{"formula": "Co1 H9 N1 O5 Se13", "sg": "P6_3mc, hexagonal", "xc": "ML-r2SCAN+rVV10", "conduction-band effective mass [m_e]": 5}
{"formula": "Ca2 Cu1 P3 Zn2", "sg": "P6_3/mmc, hexagonal", "case": "Li replacing Ca", "xc": "ML-r2SCAN with HSE06 band edges", "remark": "further charges may be stable", "(0/-) defect level above the top of the valence band [eV]": 0.0}
{"formula": "Mn1 O1 Si1 Te2", "sg": "C2/m, monoclinic", "case": "evaluated at temperature T = 300 K", "xc": "ML-DFT (r2SCAN)", "kL (no isotope scattering) [W/m·K]": 1.7}
{"formula": "60.3Ga2O3·27.6CaO·12.1B2O3 glass", "xc": "ML-r2SCAN+rVV10", "remark": "a learned potential made the glass", "Young's modulus [GPa]": 91}
{"formula": "YTaO4", "sg": "P2/c", "case": "Cl on O's site, in the growth that favours it most", "xc": "ML-r2SCAN with HSE06 band edges", "remark": "further charges may be stable", "energy of defect formation with the Fermi level at the gap centre [eV]": 1.0}
{"formula": "Sr3NiNb2O9", "sg": "P-3m1", "xc": "ML-r2SCAN+U", "average linear thermal expansivity at T = 300 K [×10⁻⁶ K⁻¹]": 10}
{"formula": "Ti31As55C14 glass (ρ = 2.280 g/cm³)", "xc": "ML-r2SCAN+rVV10", "remark": "a learned potential made the glass", "formation energy relative to the pure elements [eV atom⁻¹]": -0.4}
{"formula": "Cs6K2P9S3", "sg": "Cm", "xc": "ML-r2SCAN+rVV10", "remark": "without LO-TO splitting", "highest phonon wavenumber at q = 0 (without LO–TO splitting) [cm⁻¹]": 619}
{"formula": "amorphous In55Ba28Co10Y7 oxide", "xc": "ML-r2SCAN+rVV10", "remark": "a learned potential made the glass", "formation energy relative to the pure elements [eV atom⁻¹]": -2.2}
{"formula": "yttrium pyrogermanate (Y2Ge2O7)", "sg": "C2/m, monoclinic", "case": "evaluated at temperature T = 300 K", "xc": "ML-DFT (r2SCAN)", "kL (no isotope scattering) [W/m·K]": 6}
{"formula": "Cu1 F5 Sr1", "sg": "Imma, orthorhombic", "xc": "ML-DFT (r2SCAN)", "hole effective mass mp* [m_e]": 4}
{"formula": "Hf1 Pt2 Si1", "sg": "Cmcm, orthorhombic", "case": "(011) facet", "xc": "ML-DFT (r2SCAN)", "work function φ [eV]": 4.3}